These calculated values have been blurred a little, so none is exact

compound  symmetry  system  method  remark  result
BN  P63/mmc  Sn(i), q = +2, hexagonal  approximate r2SCAN  -  activation energy for migration (within the (0 0 1) plane) 0.38 eV
SiO2  P3221  Ga migration by the interstitial mechanism, α-quartz, charge +1  approximate r2SCAN  -  migration barrier (along [0 0 1]) 0.54 eV
A-type La2O3  -  nearest-neighbor pair of a H atom at an interstitial site and a H interstitial  approximate HSE06  -  binding energy of the complex formed via H_i(-1) + H_i(-1) → H_i–H_i(-2) 0.08 eV
silicon  -  C_Si substitutional defect and the Au-on-Si substitution side by side  approximate HSE06  -  binding energy of the -1 complex 0.59 eV
InP  F-43m  Mn migration by the interstitial mechanism, zinc-blende, charge +2, unpaired electrons: 5  approximate r2SCAN  -  hopping barrier for long-range diffusion (in all three dimensions) 1.03 eV
4H-SiC  -  O on C's site next to interstitial H  approximate HSE06  -  binding energy with the Fermi level at mid-gap 1.46 eV
rutile SnO2  -  Ca on Sn's site  approximate HSE06  -  (+1/0) level measured from the valence band maximum 0.19 eV
cubic diamond (C)  -  complex of P at a C site and a vacant C site  approximate HSE06  -  Fermi-level-dependent binding energy at mid-gap 7.92 eV
β-Ga2O3  -  one Li atom in place of a host Ga atom paired with Li occupying one Ga site at nearest-neighbour distance  approximate HSE06  the host may rearrange around Li_Ga–Li_Ga(+2)  equilibrium binding energy at the host's own trapped hole's level 1.47 eV
α-Al2O3  -  nearest-neighbor pair of a Cu interstitial and La on the Al site  approximate HSE06  the host may rearrange around La_Al–Cu_i(-1); the host may rearrange around Cu_i(-1)  pair binding energy (La_Al(0) + Cu_i(-1) → La_Al–Cu_i(-1)) 0.83 eV
polar orthorhombic HfO2  -  H_i-O_i complex  approximate HSE06  -  neutral complex dissociation energy 3.24 eV
Hf0.5Zr0.5O2 in hafnia's polar orthorhombic form, with Hf and Zr in alternate (001) planes  -  La_Zr substitutional defect immediately neighbouring Y occupying one Hf site  approximate HSE06  -  binding energy for La_Zr(-1) + Y_Hf(-1) → La_Zr–Y_Hf(-2) -0.22 eV
HfSiO4  I41/amd  migration of interstitial helium, zircon-type, charge 0  approximate r2SCAN  -  migration barrier (along [0 0 1]) 0.5 eV
GaP  -  Ge_Ga–V_Ga pair in charge state -2, zinc-blende  approximate r2SCAN  -  migration energy (in all three dimensions) 2.35 eV
wurtzite AlN  -  S on N's site next to a vacancy of Al  approximate HSE06  S_N–v_Al can rearrange into a lower defect  location of ε(0/-1) above the valence band edge 2.17 eV
zinc-blende SiGe  F-43m  V_Ge-F_i complex, an ordered alloy  approximate HSE06  v_Ge–F_i can rearrange into a lower defect; v_Ge(0) can rearrange into a lower defect; F_i can rearrange into a lower defect  complex binding energy, v_Ge(0) + F_i(-1) → v_Ge–F_i(-1) 3.24 eV